Estimates for ideal, clean interfaces

Compound	Functional	Remark	Result
SrGd2O4(001) with a Ni2B(110) overlayer	ML-predicted r2SCAN+rVV10	this method failed a lab check: work of separation	work of interfacial separation 1.49 J m⁻²
Mg(10-10) with a LaPt2(110) overlayer	ML-predicted r2SCAN+rVV10	-	work of interfacial separation 2.47 J m⁻²
CdZnTe2(100) [zincblende (110)] with a cubic GaN(110) overlayer	ML-predicted r2SCAN+rVV10	-	work of interfacial separation 0.98 J m⁻²
Ag2BaS2(0001) with a Sb2Te3(0001) overlayer	ML-predicted r2SCAN+rVV10	-	work of interfacial separation 0.54 J m⁻²
LuIr2(100) with a Zr2Si(101) overlayer	ML-predicted r2SCAN+rVV10	-	work of interfacial separation 4.59 J m⁻²
TaN(10-10) [P-6m2] with an Y5Si3(0001) overlayer	ML-predicted r2SCAN+rVV10	-	work of interfacial separation 1.84 J m⁻²
YNi2(111) with a CoB(001) overlayer	ML-predicted r2SCAN+rVV10	-	work of interfacial separation 3.93 J m⁻²
Pnma Ir2Si(001) on P6/mmm ZrB2(10-11)	ML-predicted r2SCAN+rVV10	-	work of interfacial separation 4.01 J m⁻²
NdCd(100) with a CrB4(101) overlayer	ML-predicted r2SCAN+rVV10	-	work of interfacial separation 3.79 J m⁻²
Ba2Nb5O9(001) with a Tm(10-10) overlayer	ML-predicted r2SCAN+rVV10	-	work of interfacial separation 2.77 J m⁻²
trigonal Pr2O3(0001) with a BaAgP(0001) overlayer	ML-predicted r2SCAN+rVV10	-	work of interfacial separation 0.39 J m⁻²
Sr(111)/BiOCl(001) stack	ML-predicted r2SCAN+rVV10	this method failed a lab check: a work of adhesion's change between two substrates	work of separation (WoS) 0.84 J m⁻²
P212121 BaGeO3(001) on I4122 CdAs2(110)	ML-predicted r2SCAN+rVV10	-	work of interfacial separation 0.8 J m⁻²
BaMg2Sb2(0001) with a NbPd3(112) overlayer	ML-predicted r2SCAN+rVV10	this method failed a lab check: work of separation	work of interfacial separation 1.89 J m⁻²
AgGaS2(101) with a CaSe(100) overlayer	ML-predicted r2SCAN+rVV10	-	work of interfacial separation 0.53 J m⁻²
BiOBr(001) with a CaAg(001) overlayer	ML-predicted r2SCAN+rVV10	this method failed a lab check: work of separation	work of interfacial separation 0.7 J m⁻²